Surrogate-model predictions

formula  space group  case  functional  result
alpha-quartz silica  -  complex formed by a P atom occupying an O lattice site and a F interstitial defect  estimated HSE06  binding energy (positive if they attract) (between neutral defects) 3.97 eV
monoclinic HfO2  P21/c  Sr on Hf's site next to Te on O's site  ML-estimated HSE06  binding energy (positive if they attract) (Sr_Hf(-2) + Te_O(+2) → Sr_Hf–Te_O(0)) 1.94 eV
4H-silicon carbide  P6₃mc  complex formed by an Al atom occupying a C lattice site and a Zn atom occupying a Si lattice site  ML-estimated HSE06  binding energy (positive if they attract) (Fermi level at the valence band's top) 2.41 eV
wurtzite gallium nitride  P6₃mc  complex formed by a Li atom occupying a Ga lattice site and a Lu atom occupying a Ga lattice site  surrogate HSE06  binding energy (positive if they attract) (Li_Ga(+1) + Lu_Ga(0) → Li_Ga–Lu_Ga(+1)) 0.35 eV
rutile GeO2  P42/mnm  Sr on Ge's site next to interstitial C  ML-HSE06  binding energy (positive if they attract) (between neutral defects) 5.04 eV
m-zirconia  -  complex formed by a Sc atom occupying a Zr lattice site and a Mn interstitial defect  ML-predicted HSE06  binding energy (positive if they attract) (Fermi level at the host's own trapped hole's level) 0.71 eV
cubic carbon  Fd3̄m  complex formed by a substitutional P atom and a Mn interstitial defect  ML-estimated HSE06  binding energy (positive if they attract) (P_C(+1) + Mn_i(+2) → P_C–Mn_i(+3)) -1.82 eV
diamond cubic silicon  -  complex formed by a H interstitial defect and a Li interstitial defect  ML-estimated HSE06  binding energy (positive if they attract) (between neutral defects) 1.59 eV